Machine-learning estimates for possibly hypothetical materials.

ML-GW (G₀W₀@HSE06) run on InMgPdTe3 (space group Cm) finished: estimated band gap = 0.58 eV
ML-r2SCAN+rVV10 with HSE06 band edges run on MgGeAs2 (100)/CaNb2O6 (100) junction finished: valence offset (film less substrate) = 3.35 eV
ML-r2SCAN meta-GGA run on LuGdO4 (space group P21/c), at 300 K finished: isotopically pure lattice thermal conductivity = 6.7 W/(m K)
ML-r2SCAN+rVV10 run on Pm-3m VRh3(100) on Fd-3m SrPd2(110) (remark: this method failed a lab check) finished: work of separation = 3.43 J/m²
ML-r2SCAN with HSE06 band edges run on NdPS (space group Pnma), point defect F_S (remark: further charges may be stable; 4f levels left out) finished: transition level above valence band (+1/0) = 0.73 eV
ML-r2SCAN+rVV10 with HSE06 band edges run on NaInSe2 (10-14)/trigonal La2O3 (0001) junction finished: valence offset (film less substrate) = 1.03 eV
an ML model of a dielectric-dependent hybrid+SOC run on BaTi0.25Hf0.75O3/Na0.5K0.5NbO3 interface grown on LSAT(001) (remark: this method failed a lab check) finished: hole barrier from the first layer into the second = -0.02 eV
ML-r2SCAN meta-GGA run on Hg2S2O7 (space group P2), (100) surface finished: ionization energy = 7.93 eV
ML-DFT (PBEsol) run on ZnScSi (space group Pbcn) finished: phonon-limited resistivity at 300 K = 34.2 μΩ cm
ML-r2SCAN meta-GGA run on Ta3NaGe14C7O48 (space group P-1) finished: electronic permittivity = 3.01
ML-r2SCAN meta-GGA run on Mn2Y3Ge9 (space group Immm) finished: estimated band gap = 0.00 eV
ML-r2SCAN+rVV10 run on BaGe2C2O6Cl2 (space group R-3m) finished: bulk modulus = 36.4 GPa
ML-r2SCAN, quasi-harmonic to first order run on Ta2ThCaO8 (space group C2) finished: mean linear thermal expansion at 300 K by r2SCAN = 9.9 10⁻⁶/K
ML-r2SCAN+rVV10 run on monolayer Sb2Te3 in contact with TaC (100) finished: unrelaxed work of separation = 0.75 J/m²
ML-r2SCAN+rVV10 run on HoNa3Br6 (space group P21/c) (remark: without LO-TO splitting) finished: highest zone-center phonon = 205 cm⁻¹
ML-r2SCAN+rVV10 run on monolayer BiOI on Ag(100) finished: unrelaxed work of separation = 0.50 J/m²
an ML model of a dielectric-dependent hybrid+SOC run on β-Al1.5In0.5O3/β-Al0.75In0.5Ga0.75O3 on β-Al1.5In0.25Ga0.25O3(001) (remark: this method failed a lab check) finished: hole barrier from the first layer into the second = -0.38 eV
ML-r2SCAN meta-GGA run on TlNa2AsF8 (space group Amm2) finished: formation energy = -2.55 eV per atom
ML-r2SCAN+D4 run on NiSe (space group P63mc) finished: shear modulus = 24.2 GPa
ML-r2SCAN+rVV10 with HSE06 band edges run on WC (10-10) deposited on CuInTe2 (110) (remark: this method failed a lab check) finished: electron barrier = 0.15 eV
ML-HSE06 hybrid DFT run on Sc3Gd2Rb5O10 (space group Cmcm) finished: estimated band gap = 4.77 eV
ML-HSE06 hybrid DFT run on MnLi2O3 (space group C2/m) finished: electronic permittivity = 4.75
ML-r2SCAN meta-GGA run on bcc Mo, isolated Te solute atom finished: heat of solution from its element = 1.59 eV
ML-r2SCAN meta-GGA run on InOs3Zr4 (110) (space group Cmmm) finished: work function = 3.93 eV
ML-r2SCAN meta-GGA run on Si41C39 (space group Cm), In on C's site (remark: further charges may be stable) finished: transition level above valence band (0/-1) = 1.63 eV
ML-HSE06 hybrid DFT run on Ba2In5P5 (space group Pnma), N on P's site (remark: further charges may be stable) finished: transition level above valence band (0/-1) = 0.84 eV
ML-r2SCAN+rVV10 with HSE06 band edges run on RuAl (110) deposited on Sr2TiO4 (001), coincidence cell 2 (remark: this method failed a lab check) finished: electron barrier = 0.40 eV
ML-r2SCAN+rVV10 with HSE06 band edges run on InSiTe3 (space group P-31m), point defect As_Te, optimal growth conditions for forming the defect (remark: further charges may be stable) finished: formation energy with Fermi level in mid gap = 0.85 eV
ML-r2SCAN with HSE06 band edges run on gamma-MnP4, point defect S_P, optimal growth conditions for forming the defect (remark: further charges may be stable) finished: formation energy with Fermi level in mid gap = 1.05 eV
ML-r2SCAN meta-GGA run on Ga2VNb8Hf (001) (space group Cccm) finished: surface energy = 2.17 J/m²
ML-r2SCAN meta-GGA run on KInF3 (space group C2/m) finished: electronic permittivity by r2SCAN = 2.50
ML-r2SCAN on a learned potential's paths run on NbGaO4 (space group C2/m), oxygen vacancy hopping, ion charge: -2, path: the easiest finished: migration barrier = 0.76 eV